Task: estimate the ML-r²SCAN+rVV10 result for calcium manganese selenide (Ca2MnSe3) (Cmcm) (remark: without LO-TO splitting).
Answer: highest optical phonon frequency at Γ 264 cm^-1

Task: estimate the ML-DFT (r2SCAN) result for cadmium iridium oxide (CdIr2O4) (Fd-3m) (remark: without LO-TO splitting).
Answer: highest optical phonon frequency at Γ 651 cm^-1

Q: What does ML-r²SCAN+rVV10 give for lithium mercury arsenide (Li4HgAs2) (R-3m) (remark: without LO-TO splitting)?
A: The highest optical phonon frequency at Γ is 414 cm^-1.

Task: estimate the ML-DFT (r2SCAN) result for indium gold fluoride (InAuF6) (R-3) (remark: without LO-TO splitting).
Answer: highest optical phonon frequency at Γ 575 cm^-1

Task: estimate the ML-r²SCAN+U result for yttrium molybdenum tungsten oxide (Y4Mo9W3O44) (I41/a) (remark: without LO-TO splitting).
Answer: highest optical phonon frequency at Γ 1054 cm^-1

Q: What does ML-r²SCANh give for sodium barium tin oxide (Na6BaSn2O6) (R-3) (remark: without LO-TO splitting)?
A: The highest optical phonon frequency at Γ is 602 cm^-1.

Task: estimate the ML-r²SCAN+rVV10 result for InMg2PSe2 (Pnma) (remark: without LO-TO splitting).
Answer: highest optical phonon frequency at Γ 372 cm^-1

Q: What does ML-DFT (r2SCAN) give for defect chalcopyrite Al2ZnSe4 (remark: without LO-TO splitting)?
A: The highest optical phonon frequency at Γ is 375 cm^-1.

Q: What does ML-DFT (r2SCAN) give for strontium calcium nitride (Sr3Ca9N8) (R-3) (remark: without LO-TO splitting)?
A: The highest optical phonon frequency at Γ is 503 cm^-1.

Task: estimate the ML-HSEsol result for gold mercury chloride (AuHg3Cl3) (P4/mmm) (remark: without LO-TO splitting).
Answer: highest optical phonon frequency at Γ 249 cm^-1

Q: What does ML-DFT (r2SCAN) give for the Ir-Al compound IrAl3 (Pnna) (remark: without LO-TO splitting)?
A: The highest optical phonon frequency at Γ is 444 cm^-1.

Task: estimate the ML-DFT (r2SCAN) result for Li5BrO6 (C2/m) (remark: without LO-TO splitting).
Answer: highest optical phonon frequency at Γ 711 cm^-1

Task: estimate the ML-DFT (r2SCAN) result for C15 Ir2La (remark: without LO-TO splitting).
Answer: highest optical phonon frequency at Γ 193 cm^-1

Q: What does ML-r²SCAN+rVV10 give for C6H4VN6O2 (P21/m) (remark: without LO-TO splitting)?
A: The highest optical phonon frequency at Γ is 3335 cm^-1.

Q: What does ML-r²SCAN+U give for Ca2VWO6 (Pmn21) (remark: without LO-TO splitting)?
A: The highest optical phonon frequency at Γ is 776 cm^-1.

Q: What does ML-r²SCAN+rVV10 give for AuPS2 (Pm) (remark: without LO-TO splitting)?
A: The highest optical phonon frequency at Γ is 579 cm^-1.

Task: estimate the ML-r²SCAN+rVV10 result for gallium tin selenide (Ga2SnSe5) (P2/c) (remark: without LO-TO splitting).
Answer: highest optical phonon frequency at Γ 300 cm^-1

Q: What does ML-r²SCAN+U give for Rb3MoF7 (Cm) (remark: without LO-TO splitting)?
A: The highest optical phonon frequency at Γ is 566 cm^-1.

Q: What does ML-DFT (r2SCAN) give for GaN5O14 (P-1) (remark: without LO-TO splitting)?
A: The highest optical phonon frequency at Γ is 1710 cm^-1.

Q: What does ML-r²SCAN+rVV10 give for Sc3SbTe2 (Immm) (remark: without LO-TO splitting)?
A: The highest optical phonon frequency at Γ is 224 cm^-1.

Task: estimate the ML-DFT (r2SCAN) result for the Y-Ag compound Y5Ag3 (P63/mcm) (remark: without LO-TO splitting).
Answer: highest optical phonon frequency at Γ 171 cm^-1

Task: estimate the ML-r²SCAN+U+rVV10 result for NiFe3SCl13 (Amm2) (remark: without LO-TO splitting).
Answer: highest optical phonon frequency at Γ 501 cm^-1

Q: What does ML-r²SCAN+U give for MoOBr3 (P21/c) (remark: without LO-TO splitting)?
A: The highest optical phonon frequency at Γ is 860 cm^-1.

Q: What does ML-DFT (r2SCAN) give for the Ca-Rh-Al compound CaRh2Al2 (P4/nmm) (remark: without LO-TO splitting)?
A: The highest optical phonon frequency at Γ is 365 cm^-1.